According to ML-HSE06 hybrid DFT, aluminum at the silicon position in Ca5 N6 Si2 in C2/m (remark: further charges may be stable) has a transition level above valence band (0/-1) of 0.45 eV.
According to ML-r2SCAN meta-GGA, non-crystalline (GeO2)0.73(SrO)0.27 (remark: a learned potential made the glass) has a static dielectric constant of 9.1.
At the ML-r2SCAN meta-GGA level, C1 Rb2 S3 in C2/m shows a mean lattice thermal conductivity with one isotope of each element at 300 K by the Boltzmann equation in r2SCAN of 0.57 W/(m K).
At the ML-r2SCAN meta-GGA level, Sr24Sn3GeO32 in Pm-3m (at 300 K) shows an isotopically pure lattice thermal conductivity of 3.5 W/(m K).
According to ML-r2SCAN+rVV10, non-crystalline (SnO2)0.6(In2O3)0.15(Ga2O3)0.1(SiO2)0.15 (remark: a learned potential made the glass) has a density of 6.00 g/cm³.
According to ML-r2SCAN+rVV10, SrAgScTe3 in Cmcm has a hole mass of 0.41 m_e.
At the ML-r2SCAN meta-GGA level, CuZn2O3 in P42/mmc shows an electronic permittivity by r2SCAN of 5.25.
At the ML-r2SCAN+rVV10 level, Al1 Ge2 K3 Na2 S8 in C2 shows a mean lattice thermal conductivity with one isotope of each element at 300 K by the Boltzmann equation in r2SCAN of 0.59 W/(m K).
At the ML-r2SCAN meta-GGA level, a neutral vacant hafnium site in Hf1 Te1 in P6_3/mmc (in the hafnium-rich limit) shows a formation energy of 0.28 eV.
At the ML-r2SCAN+rVV10 with HSE06 band edges level, H on O's site in AuSeO3 in P-1 (remark: further charges may be stable) shows a transition level above valence band (+1/0) of 1.06 eV.
According to ML-HSE06, on the structure from B3LYP, Ba1 Ni1 O5 Pr2 in P4/mbm has an electronic permittivity in HSE06 of 4.41.
According to an ML model of a dielectric-dependent hybrid+SOC, the Sr0.5Pb0.5Sn0.5Ti0.5O3/SrZrxHf1−xO3 (x = 0.25) heterojunction grown on PrScO3(001) (remark: this method failed a lab check) has a hole barrier from the first layer into the second of 1.17 eV.
At the ML-GGA-PBEsol level, the (110) surface of PuMg2In in Fm-3m shows a work function of 3.69 eV.
At the ML-r2SCAN+rVV10 level, K6LaBiSb4O12 in Amm2 shows a mean lattice thermal conductivity with one isotope of each element at 300 K by the Boltzmann equation in r2SCAN of 1.34 W/(m K).
According to ML-r2SCAN+rVV10, As3 Ga1 Mg1 Sn1 in R3 has a mean lattice thermal conductivity with one isotope of each element at 300 K by the Boltzmann equation in r2SCAN of 13.0 W/(m K).
According to ML-r2SCAN meta-GGA, Ti3Ga3Al2 in Pmmm has a plasma frequency of 4.11 eV.